Rough figures, taken from calculations and perturbed at random

Lu on Hf's site next to a vacancy of O in m-HfO2 was studied in approximate HSE06, where its binding energy with pair and constituents neutral equals 3.79 eV.
Within approximate HSE06, the first-neighbour pair formed by N at a site normally held by O and a single Fe atom replacing Ga in β-Ga2O3 (space group C2/m) (remark: the host may rearrange around Fe_Ga–N_O(+5); Fe_Ga–N_O(+5) may not be converged) is found to have a pair binding energy at total charge +5 of -0.44 eV.
Within approximate HSE06, C on Si's site next to F on C's site in 4H-SiC is found to have a binding energy associated with C_Si(0) + F_C(-1) + 2 e⁻ → C_Si–F_C(-3) of 2 eV.
Within approximate HSE06, the 1NN complex of a single Zr vacancy with F substituting for O in HfZrO4 (space group Pc) (an ordered alloy) (remark: F_O–v_Zr can rearrange into a lower defect; v_Zr can rearrange into a lower defect) is found to have a binding energy of the pair in charge state -3 of 1.48 eV.